Estimates, from a fitted model

# ML-estimated lattice constant a [Å]; ML-estimated rigidity modulus [gigapascals]; ML-estimated bulk modulus [GPa]; ML-estimated Debye temperature θ_D [K]
hexagonal Al₀.₃In₀.₇N [P6₃mc] | 3.639 74 151 470
DyTe6Si4 [P-6m2] | 6.76 18 31.6 200
hexagonal MnVGe₃ [P6₃/mmc] | 5.185 72 114 390
cubic HfIn₂Au [F-43m] | 6.37 42 111 220
cubic Fe₀.₁₄Ni₀.₈₆O [Fm-3m] | 4.925 90 192 580
hexagonal Mn₀.₄₇GePd₁.₅₃ [P-62m] | 6.93 32 133 230
cubic Cu₀.₉₂Ni₀.₀₈Rh₂O₄ [Fd-3m] | 8.41 40 168 330
cubic Pb₀.₅Ba₀.₅F₂ [Fm-3m] | 5.240 23 51 230
Cu0.05Ni0.95 [Fm-3m] | 4.255 80 185 470
Ag0.82Mg0.18 [Fm-3m] | 6.233 28 90 230
LaCdBN [P4/nmm] | 3.885 50 96 330
LaSc3Al4O12 [R32] | 6.98 120 210 720
hexagonal SrSiB [P6/mmm] | 3.919 61 76 420
tetragonal Ce₁.₉₇Yb₀.₀₃Au₂Pb [P4/mbm] | 8.32 28 72 160
tetragonal PrZn₂Pd₅ [I4/mmm] | 4.528 49 131 280
hexagonal N(CH₃)₄CdI₃ [P6₃/m] | 10.16 5.0 9.8 170
cubic KCaCo₂F₇ [Fd-3m] | 8.32 31 69 410
F12Hf3Na2O [R-3m] | 6.64 35 77 320
cubic Ca₄TeSe₇ [F-43m] | 8.69 22 43.8 240
cubic Tb₄GaI [F-43m] | 10.66 26 52 200
InMo [F-43m] | 4.426 74 140 320
hexagonal Sr₂IrS₄ [P-62m] | 9.56 28 66 250
Cr23Tm6 [Fm-3m] | 6.51 57 106 350
cubic Yb₃InN [Pm-3m] | 4.741 49 72 250
hexagonal Li₃Zn₂Ge₀.₄Sn₃.₆ [P6₃/mmc] | 4.903 27 44.1 280
tetragonal LaEuCrS₄ [I4/mmm] | 7.83 37 72 300
tetragonal Pr₃Ge₆N₁₁ [P4bm] | 9.28 78 136 480
RbTbO2 [R-3m] | 3.450 51 86 350
hexagonal Sm₂₅Pd₄₉As₃₃ [P-6m2] | 7.46 39 114 240
hexagonal SmMn₆Ge₆ [P6/mmm] | 5.302 90 126 460
Pr2ZnNi2 [P4/mbm] | 7.26 24 67 220
Sc2CoSe4 [Fd-3m] | 10.69 28 70 270